All results below come from a machine-learned surrogate that estimates what the named method would give; none is a calculation or measurement. Some random noise has been added.

If estimated r²SCAN+rVV10 is used for an overlayer of NiAl (110) on B-terminated aluminium diboride-structured ZrB2 (0001) with Cl impurities at 1.4e15 cm⁻² at the buried interface (remark: this method has passed no lab check, and failed one on pairs that react), the resulting relaxed interfacial work of separation is about 1.74 J m⁻².
The table lists the estimated hybrid DFT (HSE06) pair binding energy (energy released on pairing) for neutral pair from neutral constituents for V_As-Mo_Al in AlAs as 0.8 eV.
In the case of the Zn<sub>i</sub>–V<sub>Te</sub> center in cubic zinc telluride, the binding energy (positive if they attract) (between neutral defects) from estimated hybrid DFT (HSE06) is about 2.4 eV.
The estimated hybrid DFT (HSE06) data give the Eb for neutral pair from neutral constituents (positive if bound) for C on the O site neighboring Mo on the Zn site (CO–MoZn) in OZn as about 4.4 eV.
The estimated DFT (r2SCAN) segregation energy (final minus initial energy as the dopant leaves the semiconductor interior for the best interface site) for the Fe interstitial at the buried interface of Cr-covered Si (111) (remark: an idealized interface) is -2.91 eV.
For the Ta5Si3/Ge (100) heterointerface hosting an extra H atom between lattice sites (remark: an idealized interface), we find the estimated DFT (r2SCAN) solute segregation energy (energy with the dopant at its preferred interface site less that with it in the semiconductor) to be -1.4 eV.
Entry for a nearest-neighbor Taᵢ–La_Mo pair in 2H-molybdenum disulfide: estimated hybrid DFT (HSE06) binding energy of the complex for neutral pair from neutral constituents (isolated defects minus complex) = 2.0 eV.
In estimated hybrid DFT (HSE06), the association energy for neutral defects (energy cost of separating the pair) associated with the antimony–zinc complex ($\mathrm{Sb_{Ge}}$–$\mathrm{Zn_{Ge}}$) in zinc-blende GeSi (F$\bar{4}$3m, atomically ordered alloy) is about 1.6 eV.
